ML-r2SCAN+rVV10 predicts that a rhombohedral CaCO3 (10-14)/InSe (0001) [P6_3/mmc] stack (remark: this method failed a lab check) has an ideal work of separation (W_sep) of 0.27 J/m2.